Machine-learning estimates for real and hypothetical materials (not simulated directly).

[ML-r2SCAN meta-GGA] Hf3VZn8 (P-6c2), (10-11) surface: adsorption energy of H2O by r2SCAN = -1.0 eV
[ML-RPBE] TiSn4Bi(111) (C2/m, no. 12): adsorption energy of H by RPBE = 0.2 eV
[ML-RPBE] Cr10Sb5C3N2(201) (Cmmm, no. 65): adsorption energy of H by RPBE = -0.3 eV
[ML-RPBE] HfAgZn5(100) (Pnma, no. 62): adsorption energy of CO by RPBE = -1.0 eV
[ML-RPBE] Zr2Pt7Pd(001) (Amm2, no. 38): adsorption energy of O by RPBE = 1.4 eV
[ML-RPBE] Ni2RhTa4(001) (Pmmn, no. 59): adsorption energy of N by RPBE = -1.8 eV
[ML-RPBE] VNiZn (Pnma), (100) surface: adsorption energy of C by RPBE = 1.8 eV
[an ML model of the study of adsorption in HSE06 (starting from r2SCAN's structures)] YFeAl4 (P21/m), (001) surface: adsorption energy of S by HSE06 = -2.4 eV
[ML-RPBE] Ni6AuZnB4 (Cm), (112) surface: adsorption energy of N by RPBE = -0.1 eV
[an ML model of the study of adsorption in HSE06+D4 (starting from r2SCAN's structures)] AgGaSn3(11-1) (C2/m, no. 12): adsorption energy of H by HSE06+D4 = 0.2 eV
[ML-RPBE] MgMn3Al2(0001) (P-3m1, no. 164): adsorption energy of H by RPBE = -0.4 eV
[an ML model of the study of adsorption in HSE06 (starting from r2SCAN's structures)] Pd8Zn2S (Immm), (013) surface: adsorption energy of H by HSE06 = -0.6 eV
[an ML model of the study of adsorption in HSE06+D4 (starting from r2SCAN's structures)] BiTe2S6(20-1) (C2/m, no. 12): adsorption energy of O by HSE06+D4 = 1.8 eV
[ML-RPBE] IrPd7Bi2Sb6 (P-3m1), (10-10) surface: adsorption energy of CH3 by RPBE = 0.9 eV
[an ML model of the study of adsorption in HSE06 (starting from r2SCAN's structures)] Ni5Ir4Ge(010) (C2/m, no. 12): adsorption energy of H by HSE06 = -0.8 eV
[ML-RPBE] Tb3Au5Zn(010) (Cmcm, no. 63): adsorption energy of OH by RPBE = -1.4 eV
[ML-RPBE] Mn15TaP16(30-31) (P-6m2, no. 187): adsorption energy of O by RPBE = -0.7 eV
[ML-BEEF-vdW, on RPBE's structures] Co2AlN2(0001) (P-3m1, no. 164): adsorption energy of OH by BEEF-vdW = 0.1 eV
[ML-r2SCAN meta-GGA] Rh4AlGeSi2(011) (Pm, no. 6): adsorption energy of O by r2SCAN = -0.2 eV
[an ML model of the study of adsorption in HSE06 (starting from r2SCAN's structures)] Sc6Mg6ReAu11Sn12(100) (Pm, no. 6): adsorption energy of F by HSE06 = -1.7 eV
[ML-RPBE] La6HfNi2Ru2(100) (I41/amd, no. 141): adsorption energy of C by RPBE = 1.7 eV
[an ML model of the study of adsorption in HSE06 (starting from r2SCAN's structures)] CeMn10Fe6Ge10(10-10) (P6/mmm, no. 191): adsorption energy of CO by HSE06 = -1.7 eV
[ML-RPBE] CrPd9Ge2 (P4/mmm), (113) surface: adsorption energy of H by RPBE = -0.4 eV
[ML-r2SCAN meta-GGA] Cu3As(210) (Pm-3m, no. 221): adsorption energy of COOH by r2SCAN = -0.8 eV
[an ML model of the study of adsorption in HSE06+D4 (starting from r2SCAN's structures)] Cu2SnSSe2 (Imm2), (101) surface: adsorption energy of H by HSE06+D4 = -0.2 eV
[ML-r2SCAN meta-GGA] Mn4BiAs2(0001) (P63/mmc, no. 194): adsorption energy of H2O by r2SCAN = -0.7 eV
[ML-RPBE] ThNbGe(112) (P4/nmm, no. 129): adsorption energy of H by RPBE = -1.0 eV
[ML-r2SCAN meta-GGA] Sr2CuZn5(001) (P212121, no. 19): adsorption energy of C by r2SCAN = 3.1 eV
[ML-r2SCAN meta-GGA] Mo(10-11) (P63/mmc, no. 194): adsorption energy of O by r2SCAN = -2.1 eV
[ML-r2SCAN meta-GGA] hexagonal close-packed Os(0001): adsorption energy of H by r2SCAN = -0.6 eV
[an ML model of the study of adsorption in HSE06 (starting from r2SCAN's structures)] GdLuO3(11-20) (R-3, no. 148): adsorption energy of F by HSE06 = -0.3 eV
[ML-r2SCAN meta-GGA] TaCo2Cu(112) (I4/mmm, no. 139): adsorption energy of H by r2SCAN = -0.8 eV